None of the values below was calculated or measured; each is a machine-learned estimate of what the named method would yield. Some random noise has been added.

For the C–Mn complex (C<sub>i</sub>–Mn<sub>i</sub>) in θ-Al<sub>2</sub>O<sub>3</sub> (C2/m, #12), the surrogate HSE06 pairing energy for neutral pair from neutral constituents (isolated defects minus complex) is 4.6 eV.
Method: surrogate HSE06; property: binding energy (positive if they attract) (between neutral defects); structure: the H–In complex (H_O–In_Ge) in tetragonal GeO2; value: 1.4 eV.
Based on surrogate r²SCAN, the segregation energy (minimum dopant energy over interface sites minus its energy within the semiconductor) for one antimony atom in place of a host Si atom at the boundary between SiGe(110) and a film of PtZn (relaxed from COD 1522602) (remark: an idealized interface) is estimated at -0.85 eV.
For Y-terminated YB2(11-21) covered first with 13.2 atoms of chlorine per square nanometre and then with NiAl(110) (remark: this method has passed no lab check, and failed one on pairs that react), the surrogate r2SCAN+rVV10 interfacial work of separation (both surfaces relaxed, impurity retained by the one that binds it more strongly) is about 0.53 J m⁻².
For an As–W defect pair (As(O)–W(Hf)) in hafnium silicate (I4₁/amd), surrogate HSE06 gives the pairing energy for neutral defects (> 0 is attractive) as 2.2 eV.
Checked the surrogate r2SCAN+rVV10 relaxed adhesion energy (work per area to split the interface, minimized over which surface keeps the impurity) for the Ir(001)/baddeleyite-structured ZrO2(-111) junction incorporating chromium at 3.4 atoms per nm² (remark: this method failed a lab check: a work of adhesion's change between two substrates) and got about 2.1 J m⁻².
The pairing energy (neutral pair from neutral constituents, positive means attraction) for Au on Ge's site next to interstitial Nb in zinc-blende SiGe (F-43m, an ordered alloy), according to surrogate HSE06, is 1.8 eV.
Surrogate r²SCAN | interstitial sulfur placed at the CoSi (FeSi type)-on-Si(111) interface (remark: an idealized interface) | best-site segregation energy | -2.4 eV
Evaluating the trapping energy (energy released when the neutral cluster binds one more neutral interstitial) for a complex of one vacancy and two P on adjoining lattice sites in Si-I with a single cobalt interstitial attached with surrogate HSE06 gives 3.61 eV.
Surrogate HSE06 | the Ti_i defect bound to a vacant site bordered by four Zn in substitutional positions in diamond cubic Si | interstitial detachment energy (cost of moving the added interstitial far from the cluster, all species neutral) | about 1.26 eV
When O-site Bi neighboring Zr-site Pd in ordered Hf0.5Zr0.5O2 (Pc, an ordered alloy) is treated with surrogate HSE06, the binding energy Eb for neutral defects (positive if bound) is 5.5 eV.
Here the pair binding energy for neutral defects (energy released on pairing) for the Mo_Ca–N_F center in CaF2 (Fm-3m, cubic) is given by surrogate HSE06 as 8.6 eV.
In the surrogate r²SCAN description of one ruthenium atom in an interstitial position at the interface that SiGe(110) forms with IrGe (remark: an idealized interface), the interfacial segregation energy is -2.59 eV.
Surrogate HSE06 puts the binding energy E_b for neutral pair from neutral constituents (energy released on pairing) for Sb on Ge's site next to interstitial Ni in diamond-cubic Ge (Fd-3m) at about 0.34 eV.
Turning to the defect in diamond cubic silicon (Fd-3m) made by adding a single boron interstitial to the dopant-decorated vacancy Mg3V (remark: all defects neutral), the surrogate HSE06 interstitial trapping energy amounts to about 2.6 eV.
The value we adopt for the surrogate HSE06 pairing energy (> 0 is attractive) for neutral defects of Nb replacing Zr neighboring a S interstitial defect (Nb_Zr–S_i) in zircon (ZrSiO4) is 4.1 eV.
